{"compound": "hexagonal Ba3N2 (tribarium dinitride)", "space_group": "P63/mmc, No. 194", "method": "ML-r²SCAN shifted to the HSE06 gap", "zero-frequency electronic refractive index": 2.73}
{"compound": "tetragonal FeMgO2", "space_group": "I-42d, No. 122", "method": "ML-DD-r²SCANH with spin-orbit coupling", "DD-r²SCANH E_g(min. direct) − E_g(fundamental) [eV]": 0.080}
{"compound": "monoclinic Zn7CaTe8O32", "space_group": "C2, No. 5", "method": "ML-r²SCAN", "energy separation between the two highest valence bands [eV]": 0.012}
{"compound": "Pt(111) on Si-ended CoSi(111) (FeSi structure)", "method": "ML-r²SCAN+rVV10", "remark": "this method failed a lab check", "θ_c [deg]": 17}
{"compound": "hexagonal Ra5As3O15Br", "space_group": "P63cm, No. 185", "method": "ML-r²SCAN", "hole effective mass m_h* in the (001) plane [m0]": 14.5}
{"compound": "junction between Hg0.6875Zn0.1875Cd0.125S0.1875Te0.8125 and cadmium telluride grown on CdTe(001)", "method": "ML-HSE06 + spin-orbit coupling", "predicted band gap of the first layer [eV]": 0.149}
{"compound": "monoclinic HgLi4TeO6", "space_group": "C2, No. 5", "method": "ML-r²SCAN", "volume per atom [Å³ per atom]": 10.4}
{"compound": "Ag2Al13", "space_group": "P-3m1", "method": "ML-r²SCAN", "DOS(E_F) (with SOC) [per eV per atom]": 0.350}
{"compound": "trigonal Li2SiF6 (lithium silicofluoride)", "space_group": "P321, No. 150", "method": "ML-r²SCAN", "thin-film piezo coefficient e31f (max.) [C/m2]": 0.133}
{"compound": "triclinic Rh2P2O7", "space_group": "P-1, No. 2", "system": "at 300 kelvin", "method": "ML-r²SCAN+U", "% of heat-carrying phonon scattering from 4ph processes": 11.7}
{"compound": "MgAgIn3", "space_group": "R3", "method": "ML-r²SCAN", "mean imaginary dielectric constant ε₂ due to interband transitions at wavelengths of 800 to 2500 nm": 84.2}
{"compound": "rhombohedral Pt2V3Ru3", "space_group": "R32, No. 155", "method": "ML-r²SCAN", "ρ_0λ along the best axis [×10⁻¹⁶ Ω m²]": 14.1}
{"compound": "melt-quenched amorphous GaZnLaInOx (Ga:Zn:La:In = 48:23:18:11)", "method": "ML-r²SCAN+rVV10", "remark": "a learned potential made the glass", "average bond distance [Å]": 2.084}
{"compound": "triclinic B4H4O4I2", "space_group": "P-1, No. 2", "method": "ML-r²SCAN+rVV10 shifted to the HSE06 gap", "predicted absorption threshold measured from the band-gap energy [eV]": 0.345}
{"compound": "Au2InBi", "space_group": "R-3m", "method": "ML-r²SCAN", "unscreened free-electron (Drude) plasma energy [eV]": 8.41}
{"compound": "Pd2Zn9Mg", "space_group": "P4/mmm", "method": "ML-r²SCAN", "interband part of Im ε(ω) at a photon energy of 3 eV": 9.7}